Estimates from a network trained on simulations for possibly hypothetical materials:

- trigonal lithium scandium telluride Li2Sc6Te9(2-1-12) surface (P-31m): ML-r2SCAN+rVV10 surface energy σ 0.5 J/m²
- tetragonal yttrium zinc germanide YZn4Ge2(111) surface (P4_2/mnm): ML-r2SCAN surface energy σ 0.8 J/m²
- orthorhombic Ba15Zn2As6O32(110) surface (Cmm2): ML-r2SCAN surface energy σ 0.7 J/m²
- hexagonal magnesium scandium lead nitride MgSc15Pb7N8(0001) surface (P6_3/mmc): ML-PBEsol surface energy σ 0.7 J/m²
- monoclinic ordered CaTe0.5S2.5(22-1) surface (C2/c): ML-r2SCAN surface energy σ 0.3 J/m²
- orthorhombic intermetallic Ba3Pd3Zn8(017) surface (Immm): ML-PBEsol surface energy σ 0.8 J/m²
- Mn3SO6 (R-3), (01-12) surface: ML-r2SCAN+U surface energy σ 0.8 J/m²
- monoclinic calcium bismuth telluride Ca11Bi4Te5(010) surface (Cc): ML-r2SCAN+rVV10 surface energy σ 0.7 J/m²
- BaZnTi2N4 (P3121), (10-11) surface: ML-r2SCAN surface energy σ 1.4 J/m²
- hexagonal scandium monobismuthide(10-11) surface (P-6m2): ML-r2SCAN surface energy σ 0.8 J/m²
- MgGa2SiP4 (I-4), (110) surface: ML-r2SCAN+rVV10 surface energy σ 1.0 J/m²
- monoclinic FeSi17N24(101) surface (Pm): ML-r2SCAN surface energy σ 2.3 J/m²